Rough figures, taken from calculations and perturbed at random.

The approximate DFT-HSE06 number for the E_bind (neutral pair from neutral constituents, isolated defects minus complex) of a phosphorus–silicon defect pair (P_N–Si_Ga) in wurtzite GaN (P6_3mc, hexagonal) is about -0.35 eV.
The approximate DFT-r2SCAN number for the E(+/2+) - E_VBM of a zirconium–oxygen defect pair (Zr_La–O_i) in A-type La2O3 is 0.22 eV.
With approximate r2SCAN+rVV10 with HSE06 band edges, the E_v(MoTe2) - E_v(Mo0.25W0.75S2) for a bilayer with Mo0.25W0.75S2 on top of MoTe2 (remark: this method failed a lab check: barrier for holes) is about 1.1 eV.
The predicted E(solute at interface) − E(solute in bulk Si0.75Ge0.25) for H as an interstitial at the interface of Si0.75Ge0.25 on Si(110) (1.19×10¹⁴ per cm²) (remark: the alloy is an ordered stand-in), using approximate DFT-r2SCAN, is about -0.07 eV.
The approximate DFT-r2SCAN prediction for the E(solute at interface) − E(solute in bulk In0.5Al0.5P) of Zn_Al, Zn_Ga or Zn_In at the In0.5Al0.5P/In0.5Ga0.5P(001) interface (0.78×10¹⁴ atoms/cm²) is about -0.2 eV.
